- tetragonal La₅In₄Fe in P4/mmm, #123: ML-DFT-r2SCAN hyperbolic window width 0.000 eV
- tetragonal YIr₂Al₂ in P4/nmm, #129: ML-DFT-r2SCAN hyperbolic window width 0.000 eV
- monoclinic Sr₂PdSi₂ in C2/m, #12: ML-DFT-r2SCAN hyperbolic window width 0.053 eV
- ScSi3Pd20 in I4/m: ML-DFT-r2SCAN hyperbolic window width 0.000 eV
- trigonal SmScRh₂Ga₂ in P-3m1, #164: ML-DFT-r2SCAN hyperbolic window width 0.000 eV
- tetragonal Mg₃Ir₂Pd in P4/mmm, #123: ML-DFT-r2SCAN hyperbolic window width 0.000 eV
- orthorhombic Ti₈SnGe₂Bi₄ in Imm2, #44: ML-r2SCAN+rVV10 hyperbolic window width 0.000 eV
- rhombohedral Co₅Si₉P in R3m, #160: ML-DFT-r2SCAN hyperbolic window width 0.000 eV
- tetragonal BaMgGa₂Si in P4₂/mmc, #131: ML-DFT-r2SCAN hyperbolic window width 0.000 eV
- orthorhombic Mg₃Zr₆Fe₃W₂ in Ima2, #46: ML-DFT-r2SCAN hyperbolic window width 0.000 eV
- Fe10CoPd7 in R3m: ML-DFT-r2SCAN hyperbolic window width 0.000 eV
- tetragonal Ce₂MnMoN₆ in P-42m, #111: ML-DFT-r2SCAN hyperbolic window width 0.000 eV